# Estimates from a network trained on simulations for materials that may not exist (not simulated directly)

With ML-DFT-r2SCAN, we obtain for the (101) surface of ZrTi2Ga5 [I4/mmm] a work function Φ of 4.4 eV.

With ML-DFT-r2SCAN, we obtain for the (110) surface of Ho2ScTe5Se3 [I4mm] a surface energy σ of 0.3 J/m2.

Calculations on Ba2SbS3 [R-3] with ML-r²SCAN+rVV10 yield a K0 of 35 GPa.

With an ML model of the study of adsorption in HSE06+D4 (starting from r²SCAN's structures), we obtain for the (001) surface of CaAuIr4Ga4 [P4/mmm] a H adsorption energy (HSE06+D4) of -0.3 eV.

Calculations on the interface of AlSb0.875As0.125 with MgSe0.6875S0.3125 (substrate: InAs0.5P0.5(001)) with ML-HSE06 + spin-orbit coupling (remark: this method failed a lab check) yield a valence band step from the second layer to the first layer of 2.3 eV.

With ML-DFT-r2SCAN, we obtain for the (02-21) surface of Al8In4Cu3AgPt2 [P-3m1] a surface energy σ of 1.0 J/m2.

Calculations on glassy Ge-Si-S-Te (24 at.% Si, 18 at.% S and 17 at.% Te, balance Ge) with ML-r²SCAN+rVV10 (remark: a learned potential made the glass) yield a formation energy per atom (E_form) of 0.0 eV per atom.

With ML-r²SCAN+rVV10, we obtain for a Ni3Se2 (10-11)/LiI (100) junction (remark: this method failed a lab check) an interfacial work of separation of 0.4 J/m2.